Machine-learning estimates for real and hypothetical materials

With ML-r2SCAN meta-GGA, we obtain for La2RuAg in P4/mmm an estimated band-gap energy of 0.00 eV.

Calculations on B₄₈Mo₃₆W₁₀Si₆ glass with ML-r2SCAN meta-GGA (remark: a learned potential made the glass) yield a density (d) of 8.98 g cm⁻³.

Calculations on Sr₂Ga₂Te₅ in No. 61 with ML-optB86b-vdW yield a formation energy of -0.94 eV per atom.

Calculations on K₃Au₅Tl in No. 74 with ML-r2SCAN meta-GGA yield an estimated band-gap energy of 0.00 eV.

With ML-r2SCAN+rVV10 with HSE06 band edges, we obtain for Pm-3m VRh3(110) on P42/mnm GeO2(100) (remark: this method failed a lab check) an n-type barrier height of 0.38 eV.

With ML-HSE06 hybrid DFT, we obtain for SiO₂-Al₂O₃ glass (molar ratio 81.7:18.3) (remark: a learned potential made the glass) an estimated band gap including tail states of 5.94 eV.

With ML-r2SCAN+rVV10 with HSE06 band edges, we obtain for V_Ba in BaCa₂AlSe₄ in No. 2 (under the most favorable growth conditions for the defect) (remark: further charges may be stable) a formation energy with the Fermi level at midgap of 0.43 eV.

With ML-r2SCAN+rVV10, we obtain for FrK₂CrO₃ in No. 4 a hole effective mass mp* of 24.5 m_e.

With ML-r2SCAN meta-GGA, we obtain for Co2Ni3Pb2S5 in I4 a plasma frequency ωp of 1.39 eV.

With ML-r2SCAN meta-GGA, we obtain for Ba₆AgS₅ in No. 164 a plasma frequency ωp of 1.38 eV.

Calculations on Se₆₇Te₁₉As₉Ga₅ glass with ML-r2SCAN+rVV10 (remark: a learned potential made the glass) yield a density (d) of 4.70 g cm⁻³.

Calculations on the β-Ga₀.₇₅Al₁.₂₅O₃–β-Al₁.₅In₀.₂₅Ga₀.₂₅O₃ heterointerface (substrate: β-Al₀.₅Ga₁.₅O₃(001)) with an ML model of a dielectric-dependent hybrid + SOC (remark: this method failed a lab check) yield a valence band lineup (β-Al₁.₂₅Ga₀.₇₅O₃ measured from β-Al₁.₅In₀.₂₅Ga₀.₂₅O₃) of 0.06 eV.

Calculations on TaRu(101) (P4/mmm) grown on ZnSnP₂(110) (I4̄2d) with ML-r2SCAN+rVV10 (remark: this method failed a lab check) yield an ideal work of separation of 2.73 J m⁻².

With ML-r2SCAN meta-GGA, we obtain for DyCuOS in No. 129 (remark: without LO-TO splitting) a top zone-centre optical mode of 549 cm^-1.

With ML-r2SCAN meta-GGA, we obtain for Gd3ScO in Pm-3m a shear modulus of 36.6 GPa.

With ML-r2SCAN+rVV10, we obtain for ZrSiTe/single-layer BiOI an unrelaxed separation energy per unit area of 0.22 J m⁻².